At the ML-DFT-r2SCAN level, trigonal InNb2Hf2SiB(11-21) surface [P31m] shows a surface energy γ of 2.15 J/m².
At the ML-DFT-r2SCAN level, cubic Zn23Y6P(111) surface [Fm-3m] shows a surface energy γ of 1.28 J/m².
At the ML-DFT-r2SCAN level, monoclinic Ti15Al16Cr3GeBi7(001) surface [Cm] shows a surface energy γ of 0.81 J/m².
According to ML-r²SCAN+rVV10, monoclinic Cu2LaTe3(20-1) surface [C2/m] has a surface energy γ of 0.36 J/m².
According to ML-r²SCAN+rVV10, the (010) surface of Ba6Al5Sb4Te3P11 [Cc] has a surface energy γ of 0.72 J/m².
According to ML-r²SCAN+rVV10, monoclinic Sn2HgAs3(101) surface [Cc] has a surface energy γ of 0.51 J/m².
According to ML-DFT-PBEsol, orthorhombic InSc4AsC2(010) surface [Cmcm] has a surface energy γ of 1.02 J/m².
According to ML-DFT-PBEsol, monoclinic Ir2SnO7(010) surface [C2/c] has a surface energy γ of 1.31 J/m².
At the ML-DFT-r2SCAN level, triclinic K2Se2O5(101) surface [P1] shows a surface energy γ of 0.20 J/m².
According to ML-DFT-r2SCAN, the (110) surface of Ta3Mg3C [Fd-3m] has a surface energy γ of 1.77 J/m².
At the ML-DFT-r2SCAN level, tetragonal Pt7ScGe2(101) surface [I4/mmm] shows a surface energy γ of 1.66 J/m².
At the ML-DFT-r2SCAN level, orthorhombic MoSc2BiO8(201) surface [Cmmm] shows a surface energy γ of 0.69 J/m².
According to ML-DFT-r2SCAN, orthorhombic Ga2BiLaO6(130) surface [Imm2] has a surface energy γ of 1.11 J/m².
At the ML-DFT-r2SCAN level, orthorhombic Sc4Ca3Se8(111) surface [Cmcm] shows a surface energy γ of 0.57 J/m².
According to ML-DFT-r2SCAN, tetragonal Al2La3Si3(120) surface [P-4] has a surface energy γ of 1.03 J/m².
According to ML-DFT-r2SCAN, the (021) surface of Cs3SiTe3 [C2/m] has a surface energy γ of 0.19 J/m².
According to ML-DFT-r2SCAN, the (001) surface of Rh7Bi4Te4 [C2/m] has a surface energy γ of 0.42 J/m².
At the ML-DFT-r2SCAN level, orthorhombic Hf2TiZnN4(102) surface [Pmma] shows a surface energy γ of 1.51 J/m².
At the ML-r²SCAN+rVV10 level, trigonal Ba2P2O6(0001) surface [P31m] shows a surface energy γ of 0.51 J/m².
According to ML-r²SCAN+rVV10, monoclinic W6Mo2Bi9Ta17Sr3(112) surface [Cm] has a surface energy γ of 1.49 J/m².
At the ML-DFT-r2SCAN level, cubic NbSc3C4(111) surface [Pm-3m] shows a surface energy γ of 1.66 J/m².
According to ML-DFT-r2SCAN, rhombohedral Bi2Se3O12(0001) surface [R-3] has a surface energy γ of 0.23 J/m².
At the ML-r²SCAN+rVV10 level, orthorhombic Ge3Ru2OsP3(122) surface [Amm2] shows a surface energy γ of 1.78 J/m².
According to ML-r²SCAN+rVV10, the (0001) surface of MnSiGe5Te9 [R-3m] has a surface energy γ of 0.18 J/m².